Approximate values: calculated results with some random noise added.

Result for B in place of Ga or In at the interface of In0.25Ga0.75As on GaAs(001) (0.78×10¹⁴ per cm²), approximate DFT (r2SCAN) level, shift of the VBO and CBO (In0.25Ga0.75As − GaAs): 0.02 eV.
With exchange and correlation described by approximate DFT (r2SCAN), the rigid work of separation for a largely disordered MgV electrode on a-HfO2 (remark: a learned potential made the glass) is 2.53 J/m².
Modelling Zr on Si's site next to Zr on Si's site in alpha-quartz SiO2 (P3221) with approximate DFT (r2SCAN), one finds that the (+1/0) donor level above the valence band is -0.29 eV.
The table lists the approximate hybrid DFT (HSE06) binding energy Eb for neutral defects (> 0 is attractive) for a defect pair of a Mg substitutional on In and a Be substitutional on In in InP as about 0.3 eV.
Note that the approximate DFT (r2SCAN) (-1/-2) double acceptor level above the valence band for Mg on Ga's site next to Mn on Ga's site in wurtzite GaN (P63mc) is 1.82 eV.
What does approximate DFT (r2SCAN) give for the Em along [0 1 0] of Ru_i diffusion in orthorhombic YF3 (Pnma, +1 charge state, unpaired electrons: 1)? 1.6 eV.
System: 1L-MgI2/1L-SnS2 (remark: this method failed a lab check: barrier for holes); functional: approximate r2SCAN+rVV10 with HSE06 band edges; Ev(SnS2) - Ev(MgI2): about -1.0 eV.
Using approximate hybrid DFT (HSE06), we find that the (-1/-2) double acceptor level above the valence band for Al on C's site next to N on C's site in C (Fd-3m) is 5.1 eV.
For reference, the approximate r2SCAN+rVV10 with HSE06 band edges p-type Schottky barrier height for RuAl (110) [Pm-3m]/V2MoO8 (010) [Cmm2] (remark: this method failed a lab check: a barrier's change between two metals on one substrate) is about 1.7 eV.
For Co in Ta at 750 K, approximate DFT (r2SCAN) gives the free energy of solute segregation to grain boundaries as about -1.3 eV.
Here the ΔSBH for electrons for the Ga_Si defect at film site 5 of Si/a-Ti0.50Si0.50 interface sample 1 (coordination environment: 5 Ti, 3 Si) is given by approximate r2SCAN (VASP, unrelaxed) as about 0.03 eV.
Entry for Pnnm CrB4(101) on P-4m2 AlGaAs2(001) [zincblende (100)] (remark: this method failed a lab check: a barrier's change between two metals on one substrate): approximate r2SCAN+rVV10 with HSE06 band edges n-type Schottky barrier height = 0.9 eV.
